| compound | theory | remark | n-type SBH [eV] |
|---|---|---|---|
| α-Ga$_2$O$_3$(0001) contacted by ScGa$_2$ | ML-r2SCAN with HSE06 band edges | this method failed a lab check | 0.07 |
| 3C-SiC(100) contacted by CoPt$_3$ | ML-r2SCAN with HSE06 band edges | this method failed a lab check | 0.71 |
| AlN(000$\bar{1}$) contacted by TaC | ML-r2SCAN with HSE06 band edges | this method failed a lab check | 2.83 |
| ZnTe(001) contacted by Sc$_3$In | ML-r2SCAN with HSE06 band edges | this method failed a lab check | 0.87 |
| InGaAs$_2$(110) contacted by Ti$_2$Pd | ML-r2SCAN with HSE06 band edges | this method failed a lab check | -0.18 |
| β-Ga$_2$O$_3$($\bar{2}$01) contacted by Er | ML-r2SCAN with HSE06 band edges | this method failed a lab check; 4f levels left out | -0.15 |
| ErPt2 on 4H-SiC(000-1) | ML-r2SCAN with HSE06 band edges | this method failed a lab check; 4f levels left out | 1.08 |
| AlGaN$_2$(0001) contacted by Ni$_2$In$_3$ | ML-r2SCAN with HSE06 band edges | this method failed a lab check | 1.55 |